Surrogate-model predictions

Calculations on a nearest-neighbor pair of Cl on the C site and Br replacing a C atom in 4H-SiC [P63mc] with estimated HSE06 (remark: shallow levels aren't counted) yield an energy of the 0/-1 transition below the conduction band bottom of 0.11 eV.

With ML-predicted HSE06, we obtain for the nearest-neighbour pair of S substituting for O and one Fe atom in place of a host Hf atom in polar orthorhombic HfO2 (remark: shallow levels aren't counted) a E_C − ε(+7/+6) of 5.66 eV.

Calculations on the Mn_Ga-W_Ga pair in monoclinic Ga2O3 with estimated HSE06 (remark: shallow levels aren't counted) yield an energy of the +2/+1 transition below the conduction band bottom of 1.9 eV.

With ML-predicted HSE06, we obtain for a complex of Mg at a Si site and P in place of one Si atom in HfSiO4 [I41/amd] (remark: shallow levels aren't counted) a charge transition level (-3/-5) below the conduction band minimum of 0.15 eV.

Calculations on Fe substituting for Al next to a Li_i interstitial in sapphire (Al2O3) with estimated HSE06 (remark: shallow levels aren't counted) yield a E_C − ε(+3/+2) of 8.03 eV.

With ML-estimated HSE06, we obtain for the N_C substitutional defect and the O_C substitutional defect side by side in diamond (remark: shallow levels aren't counted) a depth of the 0/-1 level below the CBM of 1.88 eV.

With surrogate HSE06, we obtain for a complex of substitutional K on the Si sublattice and a F_i interstitial in c-Si (remark: shallow levels aren't counted) a E_C − ε(+1/0) of 0.69 eV.

With ML-estimated HSE06, we obtain for O on P's site next to Sc on In's site in zinc-blende InP (remark: shallow levels aren't counted) a +1/0 thermodynamic level below the CBM of 0.2 eV.